Surrogate-model predictions

[ML-predicted r²SCAN+rVV10] film of Y2C (0001) on HoHg (111): interfacial work of separation = 2.2 J m⁻²
[ML-predicted r²SCAN+rVV10] Pnma Ir2Si(001) on R-3m Ba2NF(10-14) (remark: this method failed a lab check: work of separation): interfacial work of separation = 2.2 J m⁻²
[ML-predicted r²SCAN+rVV10] film of Ru5Si3 (110) on RuB2 (110): interfacial work of separation = 4.5 J m⁻²
[ML-predicted r²SCAN+rVV10] Cmcm ZrGe2(021) on Pm-3m CsBr(110) (remark: this method failed a lab check: work of separation): interfacial work of separation = 0.3 J m⁻²
[ML-predicted r²SCAN+rVV10] film of Ni5Ge3 (110) on Ag3AsS4 (110) (remark: this method failed a lab check: work of separation): interfacial work of separation = 1.6 J m⁻²
[ML-predicted r²SCAN+rVV10] film of WSi2 (001) on NdHg (111): interfacial work of separation = 2.7 J m⁻²
[ML-predicted r²SCAN+rVV10] P63/mmc Hf(0001) on C2/m AlWO4(20-1) (remark: this method failed a lab check: work of separation): interfacial work of separation = 3.2 J m⁻²
[ML-predicted r²SCAN+rVV10] film of cubic C (111) on BiF3 (010): interfacial work of separation = 0.9 J m⁻²
[ML-predicted r²SCAN+rVV10] Pnma TiSi(001) on P63/mmc Ta4AlC3(0001): interfacial work of separation = 3.9 J m⁻²
[ML-predicted r²SCAN+rVV10] film of ZrTe5 (021) on KBr (110) (remark: this method failed a lab check: work of separation): interfacial work of separation = 0.2 J m⁻²
[ML-predicted r²SCAN+rVV10] film of ZnGa2O4 (100) on ZnAl2Te4 (100): interfacial work of separation = 1.3 J m⁻²
[ML-predicted r²SCAN+rVV10] film of YB4 (100) on ThNi2 (10-11): interfacial work of separation = 2.7 J m⁻²